Surrogate-model predictions for real and hypothetical materials (not calculations).

When amorphous Cu-Pt-Y (14 at.% Pt and 5 at.% Y, balance Cu) is calculated with ML-r²SCAN (remark: a learned potential made the glass), the ΔE_f is -0.1 eV/atom. We ran an ML model of a learned potential on amorphous As90La10 oxynitride with 36% N and found that its density (d) is 4.4 g/cc. When a neutral Mo vacancy defect in ordered Ta0.5Nb2.5FeCo5Mo2 [P4/mmm] (Mo-rich regime) is calculated with ML-r²SCAN, the energy of formation is 2.3 eV. We ran ML-r2SCAN with HSE06's shift on amorphous Hf33.3Sc3.3O46.9N16.5 (remark: a learned potential made the glass; this method failed a lab check) and found that its estimated Tauc gap energy E_T is 3.7 eV. We ran ML-r²SCAN on a (001)-oriented surface of Y3Fe [Pnma] and found that its work function is 2.9 eV. When Sr2Ca6Te4Pd3Pt [Fmm2] is calculated with ML-r²SCAN, the E_f is -1.3 eV/atom. When tetragonal TiAl3 (101)/α-B6O (10-11) is calculated with ML-r2SCAN+rVV10 with HSE06 band edges (remark: this method failed a lab check), the Schottky barrier height for electrons is 1.0 eV. We ran ML-r²SCAN on amorphous Hf-B-Ge (21 at.% B and 17 at.% Ge, balance Hf) (remark: a learned potential made the glass) and found that its mass per unit volume is 12.1 g/cc. When Mn2RuIr [P4/mmm] is calculated with ML-r²SCAN, the resistivity ρ at 300 K is 13 uOhm cm. When In0.125Al0.875P/In0.125Ga0.875Sb on GaAs(001) is calculated with ML-HSE06+SOC (remark: this method failed a lab check), the ΔE_c (second layer relative to the first layer) is 0.3 eV. We ran ML-HSE06 on a learned potential's paths on migration of the O vacancy in ordered Ba0.25Sr0.75PbO3 [I4mm] (ion charge: -2, path: the easiest) and found that its activation energy for migration is 0.6 eV. We ran ML-r2SCAN with HSE06 band edges on TiSi2 deposited on GaN (000-1) (remark: this method failed a lab check) and found that its Schottky barrier height for electrons is 0.6 eV.